{"formula": "MnCoP₂", "sg": "#11", "xc": "ML-r²SCAN", "shear modulus [GPa]": 118}